These notes report only estimates from a machine-learned model of what the named methods would give, not calculations or measurements. Some random noise has been added.

For the film-substrate work of separation (including relaxation, with the impurity remaining on the surface where it is more stable) of Cr(110) in contact with Ta2O5(111) (B-type pentoxide type) across an interface containing silicon at a coverage of 0.56 ML (remark: not checked against measurements), surrogate r²SCAN yields 0.9 J/m2.
Modelling the W(110)/CaZrO3(001) (orthorhombic perovskite type) stack with chlorine at an areal density of 8.7 nm^-2 between the layers (remark: not checked against measurements) with surrogate r²SCAN, one finds that the relaxed work of adhesion is about 0.0 J/m2.
For a film of In(101) on Si2N2O(010) (sinoite type) with 9.3 atoms/nm² of zirconium at the interface (remark: this method failed its lab check), we find the surrogate r2SCAN+rVV10 work of adhesion (energy per area to part the interface into relaxed surfaces, leaving the impurity where the energy is lower) to be 2.9 J/m2.
Q: What is the surrogate r2SCAN+rVV10 relaxed separation work (lower of the values for leaving the impurity on the film or on the substrate) for the Ag(001)/Nb2O5(111) (B-type pentoxide type) junction incorporating 0.92 ML of boron (remark: this method failed a lab check: a work of adhesion's change between two substrates)? A: about 1.1 J/m2.
